Machine-learning estimates, not calculations

According to ML-estimated r²SCAN+rVV10, the SrMg(100)/Ba$_{3}$In$_{2}$O$_{6}$(001) interface (remark: this method failed a lab check: work of separation) has a W$_{sep}$ of 1.6 J/m². According to ML-estimated r²SCAN+rVV10, the hafnium digermanide (021)/Ba$_{2}$ZrO$_{4}$(110) interface (remark: this method failed a lab check: work of separation) has a W$_{sep}$ of 1 J/m². At the ML-estimated r²SCAN+rVV10 level, the TbZn(110)/nickel monoaluminide (111) interface shows a W$_{sep}$ of 3.2 J/m². At the ML-estimated r²SCAN+rVV10 level, the Ti$_{3}$O(0001)/PtTe(0001) interface shows a W$_{sep}$ of 2.6 J/m². According to ML-estimated r²SCAN+rVV10, the vanadium(110)/chromium dioxide (100) interface has a W$_{sep}$ of 4.8 J/m². According to ML-estimated r²SCAN+rVV10, the LaMg$_{2}$(111)/Pt$_{2}$Ge$_{3}$(100) interface has a W$_{sep}$ of 3 J/m². According to ML-estimated r²SCAN+rVV10, P63/mmc AlTi4N3(0001) on Pm-3m ScAl3(111) has a W$_{sep}$ of 4.4 J/m². According to ML-estimated r²SCAN+rVV10, I4/mcm Fe2B(001) on Fm-3m NbN(100) has a W$_{sep}$ of 2.9 J/m². According to ML-estimated r²SCAN+rVV10, carbon(0001) (graphite structure) with a lanthanum(001) overlayer (remark: this method failed its lab check) has a W$_{sep}$ of 0.9 J/m². According to ML-estimated r²SCAN+rVV10, R-3m LiPb(01-12) on P-6m2 WC(10-10) has a W$_{sep}$ of 1.8 J/m². At the ML-estimated r²SCAN+rVV10 level, the LuIr$_{2}$(110)/palladium(110) interface shows a W$_{sep}$ of 4 J/m². According to ML-estimated r²SCAN+rVV10, the Pd$_{4}$Se(001)/zirconium trisulfide (001) interface (remark: this method failed a lab check: work of separation) has a W$_{sep}$ of 1.2 J/m².